# Surrogate-model predictions for known or invented materials

When MgFeGa (Pbcm) is calculated with ML-r2SCAN, the intraband plasma frequency is 2.09 eV.

When amorphous Bi69La24B7 oxide is calculated with ML-r2SCAN (remark: a learned potential made the glass), the static dielectric constant is 22.9.

We ran ML-r2SCAN on a LuSi/AlN(0001) Schottky junction and found that its interfacial energy per unit area (γ_int) is 1.83 J/m2.

When the In0.4375Ga0.5625As0.1875P0.8125–Hg0.4375Cd0.0625Mg0.5S0.8125Se0.125Te0.0625 heterointerface on a (001) InP substrate is calculated with ML-HSE06 with spin–orbit coupling (remark: this method failed a lab check), the hole barrier from In0.4375Ga0.5625As0.1875P0.8125 into Hg0.4375Cd0.0625Mg0.5S0.8125Se0.125Te0.0625 is 0.81 eV.

When the (01-1) Si4Mo3O17 surface (P1) (from the bulk band edges) is calculated with ML-r2SCAN+U, the ionisation energy is 8.83 eV.

When Ag/As site exchange in NiAgAs2 (P-3m1) (charge: 0) is calculated with ML-r2SCAN, the formation energy of a close antisite pair is 1.45 eV.

When R-3m NaErS2(10-14) on R-3m Bi2GeTe4(0001) is calculated with ML-r2SCAN+rVV10 with HSE06 band edges (remark: 4f levels left out), the hole barrier from NaErS2 into Bi2GeTe4 is -0.62 eV.

When Sr2AlVN4 (Pmn21) is calculated with ML-r2SCAN, the predicted VBM–CBM gap is 2.00 eV.

When the (10-11) Na6PdCa2 surface (R-3m) is calculated with ML-r2SCAN, the surface energy σ is 0.30 J/m2.

When interstitial S in ordered In0.5Ga0.5As (P-4m2) is calculated with an ML model of the study of a defect (r2SCAN+rVV10, against HSE06's band edges) (remark: further charges may be stable), the E_form (mid-gap Fermi level, growth conditions favoring the defect) is 2.05 eV.

When a crystalline Au3Mo/a-Al2O3 stack is calculated with ML-r2SCAN (remark: a learned potential made the glass), the W_sep (unrelaxed) is 1.06 J/m2.

When LiCu5Al6Te12 (P2221) is calculated with ML-r2SCAN, the heat of formation is -0.48 eV atom⁻¹.

When the (110) Co5Zn4 surface (I4/mmm) is calculated with ML-r2SCAN, the work function φ is 4.57 eV.

When interstitial Zn in ZnZrO3 (zinc zirconate) (R-3) (optimal growth conditions for forming the defect) is calculated with ML-r2SCAN with HSE06 band edges (remark: further charges may be stable), the energy of defect formation with the Fermi level at the gap centre is 0.21 eV.

We ran ML-r2SCAN on Sb/V site exchange in V3Sb (Pm-3n) (charge: 0) and found that its formation energy of a close antisite pair is 3.05 eV.

We ran ML-r2SCAN+rVV10 on In3I4 (2L) (remark: this method failed a lab check) and found that its work of separation is 0.223 J/m2.